Machine-learning estimates, not calculations

Formula  Functional  Remark  Separation work [J m⁻²]
scheelite CaWO4 (001) with a β-W (100) overlayer  surrogate r2SCAN+rVV10  this method failed a lab check: work of separation  2.09
orthorhombic SnS (100) with a hexagonal AlN (11-20) overlayer  surrogate r2SCAN+rVV10  -  0.59
orthorhombic Ag2SO4 (011) with an orthorhombic P (010) overlayer  surrogate r2SCAN+rVV10  -  0.74
orthorhombic YF3 (010) with a tetragonal Zr2Si (101) overlayer  surrogate r2SCAN+rVV10  this method failed a lab check: work of separation  0.91
trigonal Ag2F (10-10) with a hexagonal Ni3N (10-11) overlayer  surrogate r2SCAN+rVV10  -  2.6
tetragonal HgI2 (001) with a hexagonal Ta5N6 (0001) overlayer  surrogate r2SCAN+rVV10  this method failed a lab check: work of separation  1.95
CsCl-type HoHg (100) with a tetragonal Ta2Si (112) overlayer  surrogate r2SCAN+rVV10  -  3.22